# Values estimated by a neural network for possibly hypothetical materials (not first-principles results)

Pd₃CuB (space group C2/m) | ML-r²SCAN | interband ε_2 at 3 eV 9.5
interface of InP with Cd₀.₅Mg₀.₅S₀.₄₃₇₅Se₀.₅₆₂₅ (substrate: InP(001)) | ML-HSE06+SOC | predicted band gap of Cd₀.₅Mg₀.₅S₀.₄₃₇₅Se₀.₅₆₂₅ 2.58 eV